- amorphous Ti45Hf22Zr21La12 oxide: ML-r2SCAN with HSE06's shift (remark: a learned potential made the glass; this method failed a lab check) estimated optical band gap (Tauc) 4.32 eV
- cubic Th3Au3Pb4 [I-43d, no. 220], neutral Au vacancy (V_Au), μ_Au at the Au-rich limit: ML-r2SCAN meta-GGA defect formation enthalpy ΔHf 1.36 eV